Rough figures, taken from calculations and perturbed at random.

In this work, the highest transition-state energy among solute hops for O-vacancy-assisted migration of O-site S in SiO2 (P3221, α-quartz, net charge 0) (remark: At the highest saddle the closed shell isn't the lowest electronic state) at the approximate DFT-HSE06 level is 4.80 eV.
The approximate DFT-r2SCAN number for the highest transition-state energy among solute hops of Ti-vacancy-assisted migration of Ti-site Co in TiN (Fm-3m, rock-salt) (remark: The lowest form has the vacancy as far from the guest as the definition allows, so they may repel, and be kept together only by the definition) is 1.5 eV.
[approximate DFT-r2SCAN] The highest transition-state energy among solute hops for Zn-vacancy-assisted migration of Zn-site Ca in ZnSe (F-43m, zinc-blende, doubly negative) (remark: The r2SCAN search in 128 sites also met a path whose top is at only about 1.3 eV) is about 0.35 eV.
We consider Fe migration by the vacancy mechanism in YOF (R-3m, rhombohedral, on Y's site, paired with a vacancy of Y, charge -3, unpaired electrons: 5), for which the approximate DFT-r2SCAN highest transition-state energy among solute hops is about 2.6 eV.
The approximate DFT-HSE06 data give the highest transition-state energy among solute hops for B-vacancy-assisted migration of B-site Al in BN (F-43m, zinc-blende, triply negative) as 0.94 eV.
Turning to Mo migration by the vacancy mechanism in Al (Fm-3m, fcc, on Al's site, paired with a vacancy of Al), the approximate DFT-r2SCAN highest transition-state energy among solute hops amounts to about 2.49 eV.
Q: What is the approximate DFT-r2SCAN highest transition-state energy among solute hops for Al-vacancy-assisted migration of Al-site In in AlN (P63mc, wurtzite, triply negative)? A: about 1.55 eV.
The approximate DFT-HSE06 number for the highest transition-state energy among solute hops of N-vacancy-assisted migration of N-site P in GaN (P63mc, wurtzite, singly positive) is about 3.9 eV.
We consider Hf-vacancy-assisted migration of Hf-site Nb in HfO2 (P21/c, monoclinic, triply negative), for which the approximate DFT-HSE06 highest transition-state energy among solute hops is 3.38 eV.
When N-vacancy-assisted migration of N-site As in BN (P63/mmc, hexagonal, singly positive) is treated with approximate DFT-HSE06, the highest transition-state energy among solute hops is about 3.77 eV.
